Approximate values: calculated results with some random noise added.

For B on C's site next to interstitial C in C (Fd-3m), the (+/0) charge transition level above the VBM expected from approximate HSE06 is about 1.26 eV.
Approximate r2SCAN puts the acceptor ionization energy (0/−) for B on C's site next to interstitial C in C (Fd-3m) at 1.6 eV.
Approximate r2SCAN predicts the acceptor ionization energy (0/−) for a pair made of substitutional lithium on the gallium site and hydrogen in an interstitial position (Li_Ga–Hᵢ) in alpha-GaN to be about 0.3 eV.
Estimated (+/0) charge transition level above the VBM for C on O's site next to Hf on Si's site in α-quartz SiO2 (P3221) (remark: C_O–Hf_Si(+1) may not be converged; the host may rearrange around C_O–Hf_Si(+1)) (approximate r2SCAN): about 2.2 eV.
Note on a pair made of substitutional aluminum on the silicon site and a vacant nitrogen site (Al_Si–Va_N) in β-Si₃N₄: acceptor ionization energy (0/−) with approximate HSE06 is about 4.08 eV.
Evaluating the (2−/3−) charge transition level above the VBM for a pair made of substitutional aluminum on the silicon site and substitutional magnesium on the silicon site (Al_Si–Mg_Si) in beta-Si₃N₄ (No. 176) with approximate PBE0 gives about 3.0 eV.
Checked the approximate r2SCAN (−/3−) charge transition level above the VBM for a pair made of substitutional nitrogen on the oxygen site and a vacant oxygen site (N_O–Va_O) in α-Al₂O₃ (No. 167) (remark: at or just beyond a band edge in HSE06) and got 7.33 eV.
For reference, the approximate HSE06 (2+/+) charge transition level above the VBM for a pair made of substitutional carbon on the nitrogen site and substitutional phosphorus on the silicon site (C_N–P_Si) in β-Si₃N₄ is -0.02 eV.
